Machine-learning estimates for materials that may not exist

| Crystal | Space group | System | Functional | γ_surf [J m⁻²] |
|---|---|---|---|---|
| Au1 Na2 Sn3(11-20) surface | P6_3/mmc, hexagonal | - | ML-DFT (r2SCAN) | 0.49 |
| B2 Ge1 O8 Sm2(001) surface | Pbcn, orthorhombic | - | ML-r2SCAN+rVV10 | 1.21 |
| CdYb2F8 | C2/m | (51-2) surface | ML-DFT (r2SCAN) | 0.57 |
| F6 Rb2 Te1(11-20) surface | P321, trigonal | - | ML-DFT (r2SCAN) | 0.13 |
| Al1 As2 Se6(021) surface | C2/c, monoclinic | - | ML-r2SCAN+rVV10 | 0.20 |
| Co1 Mn3 Sc2(0001) surface | P6_3/mmc, hexagonal | - | ML-DFT (r2SCAN) | 1.94 |
| Sc3TlPb2 | P6/mmm | (30-31) surface | ML-DFT (r2SCAN) | 0.91 |
| Cr2 Na2 Se6 Sn1(001) surface | C2/m, monoclinic | - | ML-DFT (r2SCAN) | 0.39 |
| Sr7Cd8SnGe16P32 | I-4 | (110) surface | ML-DFT (r2SCAN) | 0.65 |
| Pd5 Ru2(001) surface | C2/c, monoclinic | - | ML-DFT (r2SCAN) | 1.74 |
| Sr3Ga4O9 | Cmm2 | (110) surface | ML-DFT (r2SCAN) | 1.16 |
| Cu1 Li1 O2(105) surface | I4_1/amd, tetragonal | - | ML-r2SCAN+U+rVV10 | 0.98 |
| Co1 Ni1 Sb2 Y1 Zr1(10-17) surface | R3m, rhombohedral | - | ML-DFT (r2SCAN) | 1.61 |
| Ag1 Bi1 Lu2 O6(10-1) surface | P2_1/c, monoclinic | - | ML-DFT (r2SCAN) | 0.99 |
| ZrNiGa | P-62m | (20-21) surface | ML-DFT (r2SCAN) | 1.98 |
| Ag1 O4 Sm1 Ti1(10-11) surface | P3, trigonal | - | ML-DFT (r2SCAN) | 0.97 |
| LiLaAu2 | P4/nmm | (100) surface | ML-DFT (r2SCAN) | 0.87 |
| Hg1 Na2 O2(211) surface | I4/mmm, tetragonal | - | ML-r2SCAN+rVV10 | 0.53 |
| C1 Ti4(221) surface | Cmmm, orthorhombic | - | ML-DFT (r2SCAN) | 2.14 |
| monoclinic double perovskite Sr2CaMoO6(10-1) surface | - | - | ML-DFT (r2SCAN) | 1.07 |
| Co2 Ni13(211) surface | P-1, triclinic | - | ML-DFT (r2SCAN) | 2.23 |
| Zr2Si | I4/mcm | (112) surface | ML-DFT (r2SCAN) | 2.17 |
| Hf1 O8 Sn3(001) surface | P4/mmm, tetragonal | - | ML-r2SCAN+rVV10 | 1.70 |
| Cr1 Se6 Tb3(010) surface | Pnnm, orthorhombic | - | ML-r2SCAN+rVV10 | 0.96 |